Properties predicted by machine learning for possibly hypothetical materials (not calculations):

Compound & Symmetry & Case & Theory & Remark & Result \\
\hline
Rb2LiInF6 & Fddd & - & ML-r2SCAN shifted to the HSE06 gap & - & absorption threshold for vertical transitions at α = 10 μm⁻¹ 8.47 eV \\
Au₃Zn₂Mg₁₀C & Pmmm, #47 & - & ML-r2SCAN meta-GGA & - & imaginary part of the dielectric function at 633 nm 17.8 \\
AgNi2F6 & P-1 & - & ML-r2SCAN+U & - & Curie–Weiss θ -92 K \\
YLaS₃ & Pnma, #62 & - & ML-HSE06 hybrid DFT & - & optical index n 2.51 \\
Be5SeS4 & P2/c & at 300 K & ML-r2SCAN meta-GGA & - & off-diagonal contribution to lattice thermal conductivity in percent 1.4 \\
MgZn4O5 & P3m1 & - & ML-r2SCAN meta-GGA & - & conduction-band polaron mass 0.286 m_e \\
CoSr₂Ba₂Sb₃O₁₃ & R3m, #160 & - & ML-r2SCAN meta-GGA & - & electron effective mass for density of states calculations 4.4 m_e \\
AgYBaTe₃ & Cmcm, #63 & Zr_Y defect & ML-HSE06 hybrid DFT & further charges may be stable & (0/1-) level's depth below the conduction band minimum 0.01 eV \\
GaZnLa₃Se₇ & P6₃, #173 & - & ML-r2SCAN meta-GGA & - & piezoelectric coefficient d_33 maximized over crystal orientation 41.3 pC/N \\
K₂RuNa₂F₈ & C2/m, #12 & - & ML-r2SCAN meta-GGA & - & net magnetic moment μ 0.079 μB/atom \\
Pb13H18N2O & P21 & - & ML-r2SCAN+rVV10 shifted to the HSE06 gap & - & Abbe number V_d 6.5 \\
Cu₉VSbO₁₄ & P4mm, #99 & - & ML-r2SCAN+U & - & max. atomic moment 0.68 Bohr magnetons \\
Ag₇ScMgCa₇ & P4/m, #83 & - & ML-r2SCAN meta-GGA & - & bulk modulus (K) 41 GPa \\
Li3LaAs2 & R-3m & - & ML-r2SCAN + spin-orbit coupling & - & magnitude of the valence-band spin splitting 0.00 meV \\
V₆Co₃O₁₁ & P2₁2₁2₁, #19 & - & ML-r2SCAN meta-GGA & - & E_b (electron polaron) 140 meV \\
Zn₅Pt₂Sr₅ & C2/m, #12 & - & ML-r2SCAN meta-GGA & - & reflectance at a wavelength of 650 nm 61.4 % \\
Sb₄Nb₂O₁₁ & P-1, #2 & - & ML-r2SCAN meta-GGA & - & wavenumber of the most intense infrared band 413 cm-1 \\
VInO₃ & R-3, #148 & - & ML-r2SCAN+U & - & saturation magnetic polarisation J_s 0.008 T \\
Mn₂Mg₁₁O₁₃ & Immm, #71 & (112) facet, from the bulk band edges & ML-HSE06 hybrid DFT & - & CBM depth below vacuum 0.15 eV \\
Pt₂As & P-62m, #189 & - & ML-r2SCAN meta-GGA & - & characteristic Debye temperature Θ 154 K \\
1:2 ordered perovskite Ta₂MgBa₃O₉ & - & W_Ta defect, at the defect's most favorable μ limit & ML-r2SCAN with HSE06 band edges & further charges may be stable & formation energy E_f of the defect with charge +1 for a Fermi level at the top of the valence band -3.15 eV \\
Cd3ZnTe4 & P-43m & - & ML-GW (G0W0@r2SCAN) & - & estimated band gap with SOC 1.67 eV \\
CaGeP₂ & I-42d, #122 & Ca_Ge defect, at the defect's most favorable μ limit & ML-r2SCAN+rVV10 with HSE06 band edges & further charges may be stable & formation energy E_f of the defect with charge +2 for a Fermi level at the top of the valence band 2.83 eV \\
BaNaSbS₃ & P2₁/m, #11 & - & ML-r2SCAN+rVV10 & - & estimated smallest direct gap 1.64 eV \\